At the ML-r2SCANh level, Mn4SiO10 (space group P-421m) shows an ε_inf of 7.32.

At the ML-DFT-HSE06 level, CsNb3O7 (space group P-1) shows a predicted VBM–CBM gap of 1.18 eV.

At the ML-DFT-r2SCAN level, an amorphous SiO2–HfO2 dielectric stack incorporating a layer of C–Nd–O with cation fractions of 50% C and 50% Nd (remark: a learned potential made the glass; this method failed a lab check; the HfO2 is largely crystalline) shows a threshold voltage shift ΔVth of -0.540 V.

According to ML-r2SCAN+rVV10, LiCd2Al5Te10 (space group I41/amd) has a hole effective mass of 1.21 m₀.

According to ML-DFT-r2SCAN, largely disordered CdPt on amorphous HfO2 (remark: a learned potential made the glass) has an unrelaxed work of adhesion of 1.41 J m-2.

At the ML-r2SCAN+rVV10 level, Im-3m Na(110) on F-43m CdTe(110) (remark: this method failed a lab check) shows a work of interfacial separation of 0.85 J m-2.

According to ML-DFT-r2SCAN, the (131) surface of La2PtRh2 (space group Cmce) has a surface energy per unit area of 1.15 J m-2.

At the ML-DFT-HSE06 level, Zn vacancy in Zn8Te2Se5S (space group P3m1) (remark: further charges may be stable) shows a (0/-) thermodynamic transition level above the valence band edge of 0.16 eV.

At the ML-r2SCAN+D3 level, amorphous Sb23Ge12As11Te49Se5 (remark: a learned potential made the glass) shows a formation energy per atom of 0.03 eV atom⁻¹.

According to ML-HSE06 + SOC, InGaAs (In content 50%)/ZnCdS (Zn content 37.5%), (110) orientation, at the in-plane lattice constant of Ge (remark: this method failed a lab check) has a CBO (Zn0.375Cd0.625S relative to In0.5Ga0.5As) of -0.02 eV.

At the ML-r2SCAN+rVV10 with HSE06 band edges level, P-6m2 WN(10-10) on P42/mnm MgF2(110) (remark: this method failed a lab check) shows an n-SBH of 3.31 eV.

At the ML-DFT-HSE06 level, the (10-13) surface of Rb5LiBi2 (space group P63/mmc) (from the bulk band edges) shows an ionisation energy of 2.40 eV.

According to ML-r2SCAN+U, SrYNiTaO6 (space group Cm) has a me* of 4.8 m₀.

At the ML-r2SCAN+rVV10, quasi-harmonic to first order level, K3Ag3Bi2 (space group P4/nmm) shows a mean linear thermal expansion coefficient at 300 K from r2SCAN of 27.0 ppm/°C.

At the ML-r2SCAN+rVV10 with HSE06 band edges level, ML PtTe2 supported on Pd(111) (remark: this method failed a lab check) shows an n-SBH of 1.03 eV.

At the ML-r2SCAN+rVV10 level, GeAs2O7 (space group C2) shows a predicted VBM–CBM gap of 3.27 eV.

According to ML-r2SCAN+rVV10, the (1 1 1) surface of Lu6Al2C (space group Fm-3m) has an E_vac − EF of 3.88 eV.

At the ML-DFT-r2SCAN level, the (10-10) surface of Ti2CrC3 (space group P63/mmc) shows an E_vac − EF of 4.07 eV.

According to ML-r2SCAN with hybrid band edges, the Sc0.6Si0.4O1.22N0.52/GaP heterojunction (remark: a learned potential made the glass; this method failed a lab check) has a ΔEc (Sc0.6Si0.4O1.22N0.52 relative to GaP) of 1.62 eV.

At the ML-r2SCAN+U level, GaVO4 (space group C2/c) shows a shear modulus G of 21.7 GPa.

At the ML model of the study of adsorption in HSE06+D4 (starting from r2SCAN's structures) level, the (001) surface of MgRu2Sb2 (space group I4/mmm) shows a S adsorption energy (HSE06+D4) of -0.86 eV.

At the ML-DFT-r2SCAN level, Y2Fe12Co5 (space group R-3m) shows a shear modulus G of 66 GPa.

At the ML-DFT-r2SCAN level, Pt2Si deposited on InGaP2(001) shows an interface energy of 0.75 J m-2.

According to ML-r2SCAN+rVV10 with HSE06 band edges, Pm-3m HoTl(100)/I4/mmm Sr4As2O(101), lattice match 2 (remark: this method failed a lab check; 4f levels left out) has an n-SBH of 0.00 eV.